{"formula": "Si10Ag3Sn10Se4", "sg": "R3m", "case": "(11-20) face", "xc": "ML-r2SCAN", "E_surf [J m⁻²]": 0.72}
{"formula": "Ca3YZr4AlGe3", "sg": "I4/mmm", "xc": "ML-r2SCAN", "incompressibility [GPa]": 64}